Ni(111) on HfGeO4(001) (scheelite structure) by ML-r2SCAN+rVV10 (remark: this method failed a lab check) → work of separation (WoS) 1.30 J m-2